Estimates for ideal, clean interfaces

We ran ML-predicted r2SCAN+rVV10 on Ama2 Sr2SnS4(100) on Ama2 Sr2GeSe4(100) and found that its interface separation energy is 1.13 J m⁻². We ran ML-predicted r2SCAN+rVV10 on Ti2O3(11-20)/NbC(100) and found that its interface separation energy is 1.22 J m⁻². We ran ML-predicted r2SCAN+rVV10 on NbIr(100)/Nb5B6(010) and found that its interface separation energy is 5.11 J m⁻². When Fm-3m ScSb(100) on Fd-3m Ge(110) is calculated with ML-predicted r2SCAN+rVV10 (remark: this method failed a lab check: work of separation), the interface separation energy is 1.12 J m⁻². We ran ML-predicted r2SCAN+rVV10 on Fm-3m Co2MnAl(110) on Fm-3m ZrC(100) and found that its interface separation energy is 2.96 J m⁻². We ran ML-predicted r2SCAN+rVV10 on SmRh(110)/KDyS2(10-14) (remark: this method failed a lab check: work of separation) and found that its interface separation energy is 1.22 J m⁻². We ran ML-predicted r2SCAN+rVV10 on SrNbO3(010)/SrN2O6(100) (remark: this method failed a lab check: work of separation) and found that its interface separation energy is 2.55 J m⁻². We ran ML-predicted r2SCAN+rVV10 on YPt2(111)/Bi(01-12) and found that its interface separation energy is 2.06 J m⁻².